Output of a DFT surrogate for known or invented materials

4H-SiC with an a-Ti0.8Ta0.2O2.1 overlayer; ML-r2SCAN with hybrid band edges (remark: a learned potential made the glass; this method failed a lab check); conduction-band offset (Ti0.8Ta0.2O2.1 minus 4H-SiC): -0.26 eV
monolayer MoS2 with an a-Hf2P2O9 overlayer; ML-r2SCAN with hybrid band edges (remark: a learned potential made the glass; this method failed a lab check); conduction-band offset (Hf2P2O9 minus MoS2): 2.63 eV
4H-SiC with an a-Ga0.7Mg0.3O1.35 overlayer; ML-r2SCAN with hybrid band edges (remark: a learned potential made the glass; this method failed a lab check); conduction-band offset (Ga0.7Mg0.3O1.35 minus 4H-SiC): -0.74 eV
Ge with an a-Al0.9Zn0.1O1.45 overlayer; ML-r2SCAN with hybrid band edges (remark: a learned potential made the glass; this method failed a lab check); conduction-band offset (Al0.9Zn0.1O1.45 minus Ge): 2.48 eV
monolayer WSe2 with an a-Si0.6Sc0.4O1.8 overlayer; ML-r2SCAN with hybrid band edges (remark: a learned potential made the glass; this method failed a lab check); conduction-band offset (Si0.6Sc0.4O1.8 minus WSe2): 1.89 eV
monolayer MoTe2 with an a-Ti0.6Ca0.4O1.6 overlayer; ML-r2SCAN with hybrid band edges (remark: a learned potential made the glass; this method failed a lab check); conduction-band offset (Ti0.6Ca0.4O1.6 minus MoTe2): 1.46 eV
amorphous Si0.8Al0.2N1.27 on 4H-SiC; ML-r2SCAN with hybrid band edges (remark: a learned potential made the glass; this method failed a lab check); conduction-band offset (Si0.8Al0.2N1.27 minus 4H-SiC): 1.19 eV
InGaAs2 with an a-ScSmO3 overlayer; ML-r2SCAN with hybrid band edges (remark: a learned potential made the glass; this method failed a lab check; 4f levels left out); conduction-band offset (ScSmO3 minus InGaAs2): 2.68 eV
Ga2AsP with an a-Ta2O5 overlayer; ML-r2SCAN with hybrid band edges (remark: a learned potential made the glass; this method failed a lab check); conduction-band offset (Ta2O5 minus Ga2AsP): 0.72 eV
GaN with an a-Y0.7Zr0.3O1.41N0.16 overlayer; ML-r2SCAN with hybrid band edges (remark: a learned potential made the glass; this method failed a lab check); conduction-band offset (Y0.7Zr0.3O1.41N0.16 minus GaN): 1.35 eV
monolayer MoSe2 with an a-GaO1.29N0.14 overlayer; ML-r2SCAN with hybrid band edges (remark: a learned potential made the glass; this method failed a lab check); conduction-band offset (Ga1O1.29N0.14 minus MoSe2): -0.29 eV
GaN with an a-Sr0.6Gd0.4O0.87N0.22 overlayer; ML-r2SCAN with hybrid band edges (remark: a learned potential made the glass; this method failed a lab check); conduction-band offset (Sr0.6Gd0.4O0.87N0.22 minus GaN): 0.58 eV